Estimates for ideal, clean interfaces

According to ML-r²SCAN+rVV10, cubic GaN(110) covered by YIr2(100) (remark: this method failed a lab check: work of separation) has a work of separation of 2.4 J/m².
At the ML-r²SCAN+rVV10 level, AgCl(100) covered by RhTe(10-11) (remark: this method failed a lab check: work of separation) shows a work of separation of 0.8 J/m².